I4/mmm CaO2(001) on Pmn21 AgCd2GaS4(100)
functional: ML-r²SCAN+rVV10
remark: this method failed a lab check
ideal work of separation (W$_{sep}$): 0.40 J m⁻²

Li$_5$Ir$_3$ [Fmmm, No. 69], (101)-oriented surface
functional: ML-r²SCAN
vacuum work function: 3.01 eV

Cmme Pb2OClF(010) on Pna21 ZnGeN2(120)
functional: ML-r²SCAN+rVV10
remark: this method failed a lab check
ideal work of separation (W$_{sep}$): 0.82 J m⁻²

a-HfO$_2$/crystalline W$_3$ZrN$_4$ interface, with 2 O/nm² at the interface
functional: ML-r²SCAN
remark: a learned potential made the glass; this method failed a lab check
effective work function: 4.94 eV

ScIr/Ge (110) Schottky junction
functional: ML-r²SCAN
interfacial energy σ: 0.57 J m⁻²

Cd$_2$AlOsO$_6$ [P2$_1$/c, No. 14], (100)-oriented surface
functional: ML-r²SCAN
surface formation energy: 1.46 J m⁻²

Hg2CdZnTeS3 [P1]
functional: ML-r²SCAN+rVV10
estimated energy band gap: 0.59 eV

hexagonal Ag₉Rb₂KO₆ [P6̄], neutral potassium vacancy, K-rich limit
functional: ML-r²SCAN
formation energy E$_f$: 3.41 eV

SrCu2(SeO3)2Br2 [P21], (100) surface, from the bulk band edges
functional: ML-r²SCAN
ionization energy: 6.77 eV

YScO$_3$/KNb$_{0.5}$Ta$_{0.5}$O$_3$ heterostructure, (001) orientation, at the in-plane lattice constant of SrTiO$_3$
functional: an ML model of a dielectric-dependent hybrid + SOC
remark: this method failed a lab check
electron barrier from YScO$_3$ into KTa$_{0.5}$Nb$_{0.5}$O$_3$: -3.48 eV

LiAg$_5$Cl$_6$ [C2/m, No. 12]
functional: ML-r²SCAN
r2SCAN electronic dielectric constant: 4.23

RuAl (110)–1L-MoTe$_2$ interface
functional: ML-r²SCAN+rVV10
work of separation without relaxation: 1.53 J m⁻²